Machine-learning estimates, not calculations

* α-Al2O3, C on O's site next to interstitial O: ML-predicted HSE06 energy gain upon C_O(+2) + O_i(0) → C_O–O_i(+2) 3.93 eV
* 4H-SiC, Sc on Si's site next to interstitial N: surrogate HSE06 binding energy (positive if they attract) (Fermi level at the conduction band's bottom) 0.16 eV